Machine-learning estimates, not calculations

We ran ML-predicted DFT-HSE06 on Li on Ga's site next to Sn on Ga's site in wurtzite GaN (P63mc) (remark: shallow levels aren't counted) and found that its (0/−) charge transition level above the VBM is 0.79 eV.
When phosphorus incorporated on the hafnium sublattice neighboring tantalum incorporated on the hafnium sublattice in baddeleyite-type HfO₂ is calculated with surrogate DFT-HSE06, the complex binding energy for E_F = E_v + E_g/2 (isolated defects minus complex) is 0.19 eV.
When indium incorporated on the zirconium sublattice neighboring cobalt at an interstitial site in baddeleyite (ZrO₂) is calculated with ML-predicted DFT-HSE06, the complex binding energy for (In_Zr–Coᵢ)[2−] from In_Zr[−] + Coᵢ[−] (isolated defects minus complex) is 0.27 eV.
We ran estimated DFT-r2SCAN on interstitial arsenic diffusion in wurtzite BeO (P6₃mc, no. 186) (neutral charge state) and found that its migration barrier is 1.15 eV.
We ran ML-DFT-HSE06 on boron incorporated on the silicon sublattice neighboring nickel at an interstitial site in 3C-SiC (F-43m, no. 216) (remark: shallow levels aren't counted) and found that its (+/0) charge transition level above the VBM is 0.74 eV.
When beryllium incorporated on the hafnium sublattice neighboring tungsten incorporated on the hafnium sublattice in ordered Hf₀.₅Zr₀.₅O₂ (Pc, no. 7) (modeled as an ordered alloy) is calculated with ML-predicted DFT-HSE06, the complex binding energy for (Be_Hf–W_Hf)[0] from Be_Hf[2−] + W_Hf[2+] (isolated defects minus complex) is 1.11 eV.
When migration of the F_O–V_O pair in rutile TiO₂ (P4₂/mnm, no. 136) (3+ charge state) is calculated with ML-DFT-r2SCAN, the migration barrier is 0.92 eV.
When fluorine incorporated on the oxygen sublattice neighboring the gallium self-interstitial in β-Ga₂O₃ (C2/m, no. 12) is calculated with ML-estimated DFT-HSE06, the complex binding energy for neutral pair from neutral constituents (isolated defects minus complex) is 0.32 eV.